Estimated by a model fitted to DFT

When the Ti$_{\mathrm{Hf}}$–Ge$_{\mathrm{Hf}}$ complex in ordered Hf$_{0.5}$Zr$_{0.5}$O$_2$ [Pc] (atomically ordered alloy) is calculated with estimated DFT-HSE06 (remark: shallow levels aren't counted), the transition level above valence band (-3/-4) is 5.35 eV.

When the H$_{\mathrm{i}}$–Li$_{\mathrm{Mo}}$ complex in 2H-molybdenum(IV) sulfide [P6$_3$/mmc] is calculated with ML-predicted DFT-HSE06 (remark: shallow levels aren't counted), the transition level above valence band (-1/-2) is 0.65 eV.

When W on Hf's site next to interstitial Li in monoclinic HfO2 [P21/c] is calculated with surrogate DFT-HSE06 (remark: shallow levels aren't counted), the transition level above valence band (0/-2) is 5.14 eV.

When the Li$_{\mathrm{i}}$–C$_{\mathrm{Si}}$ complex in low quartz (silicon dioxide) is calculated with estimated DFT-HSE06 (remark: shallow levels aren't counted), the transition level above valence band (0/-1) is 5.82 eV.